{"compound": "Pd (111) bonded to Ni2Si (210)", "method": "ML-r2SCAN+rVV10", "remark": "this method failed a lab check", "work of separation (WoS) [J m⁻²]": 3.98}
{"compound": "Mg(0001) on Ta2C(01−11) (anti-CdI2 structure)", "method": "ML-r2SCAN+rVV10", "remark": "this method failed a lab check", "work of separation (WoS) [J m⁻²]": 2.28}
{"compound": "Ta(110) on CeO2(111) (fluorite structure)", "method": "ML-r2SCAN+rVV10", "remark": "this method failed a lab check", "work of separation (WoS) [J m⁻²]": 2.92}
{"compound": "Re(0001) on VSi2(0001) (C40 structure)", "method": "ML-r2SCAN+rVV10", "remark": "this method failed a lab check", "work of separation (WoS) [J m⁻²]": 4.99}
{"compound": "Ta (110) bonded to LiF (110)", "method": "ML-r2SCAN+rVV10", "remark": "this method failed a lab check", "work of separation (WoS) [J m⁻²]": 0.75}
{"compound": "Au (111) bonded to ZrSi (210)", "method": "ML-r2SCAN+rVV10", "remark": "this method failed a lab check", "work of separation (WoS) [J m⁻²]": 2.57}
{"compound": "TiAl (101) bonded to RuO2 (101)", "method": "ML-r2SCAN+rVV10", "remark": "this method failed a lab check", "work of separation (WoS) [J m⁻²]": 5.02}
{"compound": "Ga (010) bonded to Ta-terminated Ta2AlC (0001)", "method": "ML-r2SCAN+rVV10", "remark": "this method failed a lab check", "work of separation (WoS) [J m⁻²]": 3.75}
{"compound": "Li (110) bonded to TaN-terminated tungsten carbide-type TaN (10−11)", "method": "ML-r2SCAN+rVV10", "remark": "this method failed a lab check", "work of separation (WoS) [J m⁻²]": 2.22}
{"compound": "Tl (0001) bonded to Sr2TiO4 (001)", "method": "ML-r2SCAN+rVV10", "remark": "this method failed a lab check", "work of separation (WoS) [J m⁻²]": 0.56}
{"compound": "Mo (110) bonded to TiB (210)", "method": "ML-r2SCAN+rVV10", "remark": "this method failed a lab check", "work of separation (WoS) [J m⁻²]": 4.81}
{"compound": "Pt (111) bonded to ε-TaN-type TaN (10−11)", "method": "ML-r2SCAN+rVV10", "remark": "this method failed a lab check", "work of separation (WoS) [J m⁻²]": 3.95}
{"compound": "Ru (0001) bonded to ZrSi (210)", "method": "ML-r2SCAN+rVV10", "remark": "this method failed a lab check", "work of separation (WoS) [J m⁻²]": 4.24}
{"compound": "Sb (0001) bonded to NiSi2 (111)", "method": "ML-r2SCAN+rVV10", "remark": "this method failed a lab check", "work of separation (WoS) [J m⁻²]": 0.76}
{"compound": "Al (111) bonded to Ta2B (101)", "method": "ML-r2SCAN+rVV10", "remark": "this method failed a lab check", "work of separation (WoS) [J m⁻²]": 3.72}
{"compound": "Cu (001) bonded to ScPO4 (100)", "method": "ML-r2SCAN+rVV10", "remark": "this method failed a lab check", "work of separation (WoS) [J m⁻²]": 0.70}
{"compound": "Al3Sc (111) bonded to TiAl-terminated Ti3AlN (001)", "method": "ML-r2SCAN+rVV10", "remark": "this method failed a lab check", "work of separation (WoS) [J m⁻²]": 2.56}
{"compound": "Cu3Au (111) bonded to O-terminated PdCoO2 (0001)", "method": "ML-r2SCAN+rVV10", "remark": "this method failed a lab check", "work of separation (WoS) [J m⁻²]": 2.63}
{"compound": "Pb (001) bonded to Nb2C (01−12)", "method": "ML-r2SCAN+rVV10", "remark": "this method failed a lab check", "work of separation (WoS) [J m⁻²]": 2.25}
{"compound": "Al3Sc (111) bonded to Sc2Si2O7 (110)", "method": "ML-r2SCAN+rVV10", "remark": "this method failed a lab check", "work of separation (WoS) [J m⁻²]": 0.84}
{"compound": "Pt (111) bonded to TiC (001)", "method": "ML-r2SCAN+rVV10", "remark": "this method failed a lab check", "work of separation (WoS) [J m⁻²]": 3.34}
{"compound": "Pb (111) bonded to NaTaO3 (120)", "method": "ML-r2SCAN+rVV10", "remark": "this method failed a lab check", "work of separation (WoS) [J m⁻²]": 0.28}
{"compound": "Rh (111) bonded to HfN (110)", "method": "ML-r2SCAN+rVV10", "remark": "this method failed a lab check", "work of separation (WoS) [J m⁻²]": 4.51}
{"compound": "Ir (001) bonded to Sn-terminated Ti2SnC (0001)", "method": "ML-r2SCAN+rVV10", "remark": "this method failed a lab check", "work of separation (WoS) [J m⁻²]": 4.22}